compound & space group & system & functional & remark & result \\
\hline
La3O4 & I-43d & - & ML-r2SCAN & - & formation enthalpy -3.4 eV atom⁻¹ \\
monolayer BiOCl on TaN(100) & - & - & ML-r2SCAN+rVV10 with HSE06 band edges & this method failed a lab check & Φ$_{Bn}$ -0.6 eV \\
a-Ta$_{0.43}$Si$_{0.41}$Hf$_{0.16}$O$_{2.21}$ & - & - & ML-r2SCAN+rVV10 & a learned potential made the glass & volumetric mass density 5.5 g/cm^3 \\
amorphous lanthanum zirconium aluminum oxynitride (Zr/(La+Zr+Al) = 0.32, Al/(La+Zr+Al) = 0.24, N/(N+O) = 0.52) & - & - & ML-r2SCAN with HSE06's shift & a learned potential made the glass; this method failed a lab check & estimated E$_g$ (Tauc) 3.1 eV \\
Sc6InS4 & Cmcm & - & ML-r2SCAN & - & formation enthalpy -1.7 eV atom⁻¹ \\
Y2TaNi5B2 & P21 & - & ML-r2SCAN & - & shear modulus μ 63 GPa \\
Zn$_8$Ge$_8$Sb$_{15}$As & C2, #5 & - & ML-HSEsol & - & estimated E$_g$ 0.5 eV \\
a-B$_{0.65}$Si$_{0.23}$Hf$_{0.12}$O$_{1.68}$ & - & - & ML-r2SCAN+rVV10 & a learned potential made the glass & ΔE$_f$ -2.8 eV atom⁻¹ \\
Si(110) contacted by Ti$_3$Pd$_5$ & - & - & ML-r2SCAN & - & interface energy E$_{int}$ -0.1 J/m2 \\
SiGe(110) contacted by PdGe & - & - & ML-r2SCAN with HSE06 band edges & this method failed a lab check & Φ$_{Bn}$ 0.8 eV \\
Ge(111) contacted by PtTe & - & - & ML-r2SCAN with HSE06 band edges & this method failed a lab check & Φ$_{Bn}$ 0.7 eV \\
CuGaSe$_2$(101) [I$\bar{4}$2d] with a HfSe$_3$(001) [P2$_1$/m] overlayer & - & - & ML-r2SCAN+rVV10 & this method failed a lab check & work per unit area to separate the interface into two free surfaces 0.2 J/m2 \\
MgPd$_3$Au$_4$(001) & C222, #21 & - & an ML model of the study of adsorption in HSE06+D4 (starting from r2SCAN's structures) & - & adsorption energy ΔE_Cl calculated with HSE06+D4 -0.8 eV \\
ZnSe(110) [F$\bar{4}$3m]/BaCl$_2$(001) [Pnma] heterojunction & - & - & ML-r2SCAN+rVV10 with HSE06 band edges & - & VBO (ZnSe − BaCl$_2$) 2.1 eV \\
CaCu$_2$S$_2$(001) & I4$_1$/amd, #141 & from the bulk band edges & ML-HSE06 & - & IP 5.2 eV \\
Mg$_3$BeSb$_2$N$_6$(001) & Cm, #8 & - & ML-r2SCAN+rVV10 & - & IP 4.9 eV \\
a-Se$_{0.77}$Si$_{0.15}$Ge$_{0.08}$ & - & - & ML-r2SCAN+rVV10 & a learned potential made the glass & E 12 GPa \\
amorphous Ge22Si11Se67 & - & - & ML-r2SCAN+rVV10 & a learned potential made the glass & ΔE$_f$ -0.3 eV atom⁻¹ \\
Na3PO4 & P-43n & O vacancy & ML-DD-RSH-CAM & further charges may be stable & donor level (+1/0) above E$_v$ 4.7 eV \\
W$_2$Te$_3$ & P2$_1$/m, #11 & - & ML-r2SCAN+rVV10 & - & formation enthalpy 0.0 eV atom⁻¹ \\
K$_4$UPu$_3$Se$_8$ & R$\bar{3}$m, #166 & - & ML-r2SCAN+rVV10 & - & m$_h$ 2.9 mₑ \\
GeS$_2$ & P2$_1$/c, #14 & I-on-S substitution & ML-r2SCAN+rVV10 with HSE06 band edges & further charges may be stable & donor level (+1/0) above E$_v$ 2.1 eV \\
MgMnGeTe3 & Pmn21 & - & ML-r2SCAN+rVV10 & - & m$_h$ 0.7 mₑ \\
InGaAs$_2$(001) contacted by Pt$_7$Cu & - & - & ML-r2SCAN & - & interface energy E$_{int}$ 0.0 J/m2 \\
EuTl & P4/mmm, #123 & - & ML-PBEsol & - & room-temperature resistivity 26 uOhm cm \\
a-Bi$_{0.6}$In$_{0.29}$Si$_{0.08}$Hf$_{0.03}$O$_{1.55}$ & - & - & ML-r2SCAN with HSE06's shift & a learned potential made the glass; this method failed a lab check & estimated E$_g$ (Tauc) 3.3 eV \\
a-Ge$_{0.47}$S$_{0.29}$As$_{0.15}$Ga$_{0.09}$ & - & - & ML-r2SCAN+rVV10 & a learned potential made the glass & E 56 GPa \\
SrPtO$_3$ & I4/mcm, #140 & Sm-on-Pt substitution & ML-HSE06 & further charges may be stable; 4f levels left out & acceptor ionization energy (0/-1) 0.2 eV \\
InFe$_3$O$_6$(0001) & P$\bar{6}$2m, #189 & - & ML-r2SCAN & - & surface formation energy 1.0 J/m2 \\
Be$_2$Zn$_2$Ge$_3$Te$_3$O$_{16}$ & C2/c, #15 & - & ML-r2SCAN+U and HSE06 & - & ε$_{inf}$ 3.6 \\
Ca2Y4Mg17Pd & Fm-3m & - & ML-r2SCAN & - & plasma frequency 2.6 eV \\
Sr2NiPt & Amm2 & (120) surface & ML-r2SCAN & - & work function φ 2.7 eV \\